Surrogate-model predictions

formula, space group, system, theory, remark, result
monoclinic HfO₂, -, (Si_Hf + Crᵢ) complex, estimated HSE06, -, "association energy (Si_Hf× + Crᵢ× → (Si_Hf-Crᵢ)×, > 0 is attractive) 1.42 eV"
4H-SiC, P63mc, P on C's site next to interstitial Ni, surrogate HSE06, -, "association energy (P_C• + Niᵢ′ → (P_C-Niᵢ)×, > 0 is attractive) 0.7 eV"
zinc-blende SiGe, F-43m, "Ba on Ge's site next to C on Si's site, an ordered alloy", ML-HSE06, shallow levels aren't counted, (-/2-) defect level above the top of the valence band 1.04 eV
Si, -, "Vac_Si-mediated Bi_Si diffusion, doubly negative", surrogate HSE06, -, migration barrier 1.78 eV
α-Al₂O₃, -, (Cl_O + Oᵢ) complex, ML-predicted HSE06, shallow levels aren't counted, (+/-) defect level above the top of the valence band 3.68 eV
GaN, -, (Zn_Ga + Kᵢ) complex, ML-estimated HSE06, -, "association energy (neutral defects, > 0 is attractive) 3.58 eV"
monoclinic ZrO2, P21/c, Sc on Zr's site next to interstitial O, ML-predicted HSE06, shallow levels aren't counted, (-/3-) defect level above the top of the valence band 2.68 eV
diamond (C), -, (Ge_C + Fᵢ) complex, ML-estimated HSE06, shallow levels aren't counted, (0/-) defect level above the top of the valence band 0.68 eV
rutile GeO₂, -, "Ba interstitial migration, doubly positive", ML-estimated HSE06, -, migration barrier 1.73 eV
anatase (TiO₂), -, (La_Ti + Si_Ti) complex, surrogate HSE06, shallow levels aren't counted, (+/0) defect level above the top of the valence band 1.02 eV
HfZrO₄, Pc, "(Li_Hf + Y_Zr) complex, chemically ordered alloy", ML-estimated HSE06, -, "association energy (Li_Hf• + Y_Zr′ → (Li_Hf-Y_Zr)×, > 0 is attractive) 1.14 eV"
ZnO, -, (Si_Zn + Coᵢ) complex, surrogate HSE06, -, "association energy (Si_Zn•• + Coᵢ• + 2 e⁻ → (Si_Zn-Coᵢ)•, > 0 is attractive) -0.86 eV"
α-quartz SiO2, P3221, interstitial C next to interstitial O, estimated HSE06, -, "association energy (Fermi level at the conduction band minimum, > 0 is attractive) -1.66 eV"
hexagonal La₂O₃, -, "Vac_O-mediated As_O diffusion, singly positive", ML-predicted HSE06, -, migration barrier 1.95 eV
2H-MoS2, P63/mmc, Hf on Mo's site next to Mg on Mo's site, surrogate HSE06, -, "association energy (Hf_Mo′ + Mg_Mo′ → (Hf_Mo-Mg_Mo)′′, > 0 is attractive) 0.46 eV"